Estimates, from a fitted model

# ML-estimated enthalpy of formation from the elements [eV/atom]; ML-estimated melting temperature [kelvins]; ML-estimated atomic volume [Å³]; ML-estimated Debye θ [kelvin]; ML-estimated heat conductivity [W m⁻¹ K⁻¹]
SeI4 | 0.03 382 40.2 103 0.62
NiN3 | 0.50 850 10.43 488 15.2
ReSi3AgO10 | -2.3 1106 13.94 361 2.14
Na3RbO2 | -1.4 1057 16.52 356 2.48
F2N6 | 0.12 190 14.17 192 2.32
Zr3Fe3Ni6Ge4 | -0.57 1570 13.78 376 6.5
Dy3Mg6Sn9Ir2 | -0.54 1381 23.1 260 13.5
BaGd2S4 | -2.4 1956 25.5 263 1.36